Values estimated by a neural network for known or invented materials.

## trigonal CaMg₂Sb₂ (space group P3̄m1), pair of Ca_Mg and Mg_Ca antisite defects, charge: 0
ML-r2SCAN results
formation energy of a close antisite pair: 1.65 eV

## cubic MgNi₂Ge (space group Fm3̄m), pair of Ni_Mg and Mg_Ni antisite defects, charge: 0
ML-r2SCAN results
formation energy of a close antisite pair: 0.78 eV